Predictions of a model fitted to DFT for possibly hypothetical materials (not first-principles results):

ML-PBEsol + SOC run on CaLaBi2Sb2 (space group R-3m) finished: room-temperature resistivity = 57 uOhm cm
ML-DFT (r2SCAN) run on Sc5S4Te (space group I4/m) finished: room-temperature resistivity = 59 uOhm cm
ML-PBEsol + SOC run on Sr3CaAu2 (space group C2/m) finished: room-temperature resistivity = 44.0 uOhm cm
ML-DFT (r2SCAN) run on LaAu3Ga7 (space group R-3c) finished: room-temperature resistivity = 31.8 uOhm cm
ML-DFT-PBEsol run on Mg5Ga4Co2Pd2Au (space group P4/mmm) finished: room-temperature resistivity = 13.1 uOhm cm
ML-DFT (r2SCAN) run on ScZrZnMg3Si10 (space group P4mm) finished: room-temperature resistivity = 18.9 uOhm cm
ML-DFT-PBEsol run on LiMn3Ag2 (space group Fd-3m) finished: room-temperature resistivity = 55 uOhm cm
ML-DFT (r2SCAN) run on Zr5BSi4 (space group I4/m) finished: room-temperature resistivity = 34.0 uOhm cm
ML-DFT-PBEsol run on Y4GaCSb (space group Cmcm) finished: room-temperature resistivity = 98 uOhm cm
ML-DFT (r2SCAN) run on Mn2Co4SiGe2 (space group R-3m) finished: room-temperature resistivity = 15.2 uOhm cm
ML-DFT (r2SCAN) run on Ti5C4As (space group R-3m) finished: room-temperature resistivity = 31.6 uOhm cm
ML-DFT (r2SCAN) run on Mn6In2Si18Ru9 (space group P-31m) finished: room-temperature resistivity = 60 uOhm cm